Predictions of a model fitted to DFT for real and hypothetical materials (not calculations)

ML-HSE06 run on Zr8W4O16(VO4)(SbO4)7 (P1) finished: estimated electronic band gap = 4.25 eV